Estimates from a network trained on simulations

LiSBi6 (R-3) by ML-r2SCAN → cohesive energy 2.40 eV per atom
HfNb2B2 (P-3m1) by ML-r2SCAN → cohesive energy 6.96 eV per atom
Fe6Sb2As5 (P6_3/mmc) by ML-r2SCAN+rVV10 → cohesive energy 3.89 eV per atom
Li2InAlI4 (Cm) by ML-r2SCAN+rVV10 → cohesive energy 2.79 eV per atom
Sc4FeRu5 (P4/mmm) by ML-r2SCAN → cohesive energy 5.65 eV per atom
K2LiInCN3 (Cmc2_1) by ML-r2SCAN → cohesive energy 3.96 eV per atom
Mg8Ga22Co2Si7 (Cccm) by ML-r2SCAN → cohesive energy 3.12 eV per atom
Cs2ZrSn4O9 (P-1) by ML-r2SCAN → cohesive energy 4.91 eV per atom
Y2TiRh4Ge3 (P-4m2) by ML-r2SCAN → cohesive energy 5.60 eV per atom
Co2Pt6BeSn3 (Amm2) by ML-r2SCAN → cohesive energy 5.11 eV per atom
ordered Zn0.5Hg0.5Te (Cc) by ML-r2SCAN → cohesive energy 1.99 eV per atom
ZnHf31S16N16 (Cm) by ML-r2SCAN → cohesive energy 6.80 eV per atom